Machine-learning estimates, not calculations

We ran ML-predicted HSE06 on a single Ta atom replacing Sn adjacent to the Ga_Sn substitutional defect in alpha-SnO [P4/nmm] and found that its binding energy (positive if they attract) (Fermi level at the valence band's top) is -0.08 eV.
We ran ML-estimated HSE06 on iron on the carbon site next to platinum replacing a silicon atom in 4H-SiC and found that its reaction energy gain for Fe_C(0) + Pt_Si(-1) → Fe_C–Pt_Si(-1) is 1.92 eV.
We ran estimated HSE06 on Ge on Al's site next to S on O's site in α-Al2O3 and found that its charge-conserving binding energy for Ge_Al(+1) + S_O(+2) → Ge_Al–S_O(+3) is -0.56 eV.
When La on Zr's site next to W on Zr's site in monoclinic ZrO2 [P21/c] is calculated with estimated HSE06, the binding energy of the pair in charge state -1 is 0.18 eV.
We ran surrogate HSE06 on a complex of Al substituting for Ge and a N atom at an interstitial site in germanium and found that its binding energy for all-neutral constituents is 1.32 eV.
We ran ML-predicted HSE06 on the Be-on-Hf substitution immediately neighbouring the Fe-on-Hf substitution in HfO2 [Pca21] and found that its binding energy (positive if they attract) (Be_Hf(-2) + Fe_Hf(-1) → Be_Hf–Fe_Hf(-3)) is -0.07 eV.
We ran ML-estimated HSE on a pair made of an interstitial Li atom and an interstitial vanadium atom in quartz (SiO2) [#154] and found that its binding energy (positive if they attract) (between neutral defects) is 2.73 eV.
When interstitial nickel paired with an O_i interstitial in β-Ga2O3 is calculated with ML-HSE06, the neutral complex dissociation energy is 1.7 eV.
When germanium at a zirconium site paired with a chromium atom at an interstitial site in zircon, ZrSiO4 is calculated with ML-predicted HSE06, the binding energy of the complex formed via Ge_Zr(0) + Cr_i(0) → Ge_Zr–Cr_i(0) is 1.9 eV.
When Sc on the W sublattice in the first coordination shell of Ga occupying one S site in 2H-WS2 is calculated with estimated HSE06, the binding energy (positive if they attract) (Ga_S(+1) + Sc_W(-1) + h⁺ → Ga_S–Sc_W(+1)) is 1.13 eV.
We ran surrogate HSE06 on the Hf_Ti substitutional defect paired with the Na_i defect at nearest-neighbour distance in anatase TiO2 [I41/amd] and found that its binding energy of the neutral pair is -0.07 eV.
We ran ML-estimated HSE06 on an interstitial Ni atom immediately neighbouring an interstitial H atom in silicon and found that its binding energy for E_F pinned at mid-gap is 0.26 eV.